Task: estimate the ML-HSE06 result for Na8HfO6 in I-4.
Answer: estimated electronic band gap 3.6 eV

Task: estimate the ML-r²SCAN result for CoPtC in Pnma.
Answer: free-carrier plasma frequency 3.2 eV

Q: What does an ML model of a learned potential give for glassy Ge–Si–Se–S (15 at.% Ge, 7 at.% Si, 11 at.% Se and 67 at.% S)?
A: The density is 2.3 g cm⁻³.

Q: What does ML-HSE06 give for Zn₂CaTe₂ in R3̄m?
A: The estimated electronic band gap is 1.2 eV.

Q: What does an ML model of a dielectric-dependent hybrid + SOC give for the La₀.₅Bi₀.₅Ga₀.₅Y₀.₅O₃/Sr₀.₅Ca₀.₅HfO₃ interface, coherently strained to (001)-oriented BaSn₀.₂₅Ti₀.₇₅O₃ (remark: this method failed a lab check)?
A: The hole barrier from La₀.₅Bi₀.₅Ga₀.₅Y₀.₅O₃ into Sr₀.₅Ca₀.₅HfO₃ is 1.2 eV.

Q: What does ML-r²SCAN give for Fe₂Pu₄GeSe₃S₁₀ in P6₃ (300 K)?
A: The lattice contribution to thermal conductivity in the isotopically pure limit is 1.3 W/(m K).

Q: What does ML-r2SCAN with HSE06 band edges give for oxygen-site antimony in Na₂Si₂O₅ in Aem2 (remark: further charges may be stable)?
A: The (−/0) level relative to the valence band maximum is 4.0 eV.

Q: What does ML-r2SCAN+rVV10 give for K4Ra3La3Cu3S11 in Pnma?
A: The hole eff. mass is 2.8 mₑ.

Task: estimate the ML-r²SCAN result for Zr₁₁C₁₀S₂ in P3̄m1.
Answer: bulk modulus B0 193 GPa

Q: What does ML-r2SCAN+rVV10 with HSE06 band edges give for the Nb(110)/1L MoSi₂N₄ contact (remark: this method failed a lab check)?
A: The Schottky barrier height for electrons is 0.1 eV.

Q: What does ML-r2SCAN+rVV10 on a learned potential's paths give for tin interstitial migration in olivine-type SnCa₂S₄ (ion charge: 3, path: the easiest)?
A: The activation energy for migration is 0.6 eV.

Q: What does ML-HSE06 give for Ta₂Fe₃Co₃Li₄O₁₆ in P1?
A: The estimated electronic band gap is 3.1 eV.

Q: What does ML-r2SCAN+rVV10 give for a Re(0001)/ReB₂(101̄0) stack (remark: this method failed a lab check)?
A: The reversible work per unit area to separate the interface into two free surfaces is 5.4 J m⁻².

Q: What does ML-r2SCAN with HSE06 band edges give for lanthanum-site magnesium in CuLaOS in P4/nmm (remark: further charges may be stable)?
A: The (−/0) level relative to the valence band maximum is 0.0 eV.

Task: estimate the ML-r²SCAN result for Y₃CSe₂ in Fddd (remark: without LO-TO splitting).
Answer: ω_max(Γ) 441 1/cm

Task: estimate the ML-r2SCAN with HSE06's shift result for glassy SiLiZnOx (Si:Li:Zn = 85:8:7) (remark: a learned potential made the glass; this method failed a lab check).
Answer: estimated Eg (Tauc) 6.3 eV